| Compound | Space group | System | Functional | Result |
|---|---|---|---|---|
| Pd | Fm3̄m | dilute limit of Zn doping | ML-r²SCAN | dissolution energy from the elemental solute -1.49 eV |
| Nd₆CoO₁₂ | R3̄ | - | ML-r²SCAN | effective mass of electrons 9.0 m_e |